ML estimates for real and hypothetical materials (not simulated directly)

formula	functional	remark	formation energy E_f [eV per atom]
glassy Si₀.₅Al₀.₄₃Sr₀.₀₇O₁.₁₀₃N₀.₄₀₈	ML-r2SCAN+rVV10	a learned potential made the glass	-2.54
glassy In₈₂H₁₈ (2.090 g/cc)	ML-r2SCAN+rVV10	a learned potential made the glass	0.01
glassy Ta₂₉Sb₁₂Se₃₆S₂₃	ML-r2SCAN+rVV10	a learned potential made the glass	-0.72
glassy 66SrO–34BaO (mol%)	ML-r2SCAN+rVV10	a learned potential made the glass	-2.76
glassy Ge₄₂As₁₁Se₄₇	ML-r2SCAN+rVV10	a learned potential made the glass	-0.10
glassy Ge₄₈As₉Sn₁₁Te₃₂	ML-r2SCAN+rVV10	a learned potential made the glass	0.06
amorphous Si48P25Na20Ge7 oxide	ML-r2SCAN+rVV10	a learned potential made the glass	-2.62
glassy Ag₁₁Si₁₃Te₅₈S₁₈	ML-r2SCAN+rVV10	a learned potential made the glass	-0.07
glassy Si₀.₇₈Ca₀.₂₂O₀.₅₃₂N₀.₈₃₂	ML-r2SCAN+rVV10	a learned potential made the glass	-1.88
melt-quenched amorphous Fe₆₉Co₁₈Mg₁₃	ML-DFT-r2SCAN	a learned potential made the glass	0.09
glassy W₂₁Se₂₇Te₅₂	ML-r2SCAN+rVV10	a learned potential made the glass	-0.16
glassy 61.3Al₂O₃–32.3MgO–6.5SiO₂ (mol%)	ML-r2SCAN+rVV10	a learned potential made the glass	-3.17